Within ML-r2SCAN, the Ni–Ta exchange defect in δ-TaNi3 (charge: 0) is found to have an energy to exchange two nearby atoms of 2.32 eV.
The Al–Fe exchange defect in Fe3AlC (R-3m, rhombohedral) (charge: 0) was studied in ML-r2SCAN, where its energy to exchange two nearby atoms equals 1.49 eV.
Within ML-r2SCAN+rVV10, the Ga–In exchange defect in chalcopyrite In0.5Ga0.5Sb (charge: 0) is found to have an energy to exchange two nearby atoms of 0.04 eV.
Within ML-r2SCAN+U, the Ge–Si exchange defect in GeSi2O6 (P3_212, trigonal) (charge: 0) is found to have an energy to exchange two nearby atoms of -0.09 eV.
Within ML-r2SCAN, the K–P exchange defect in K6Rb4Hg2P5Au3O20 (Cm, monoclinic) (charge: 0) is found to have an energy to exchange two nearby atoms of 5.23 eV.
Within ML-r2SCAN+rVV10, the P–Cu exchange defect in CuP15 (P-1, triclinic) (charge: 0) is found to have an energy to exchange two nearby atoms of 2.10 eV.
Within ML-r2SCAN, the Ag–Mg exchange defect in AgMg2GaTe4 (I-42m, tetragonal) (charge: 0) is found to have an energy to exchange two nearby atoms of 0.30 eV.
The Cd–Ni exchange defect in Cd3NiO(PO4)2 (P2_1/c, monoclinic) (charge: 0) was studied in ML-r2SCAN+U, where its energy to exchange two nearby atoms equals 0.66 eV.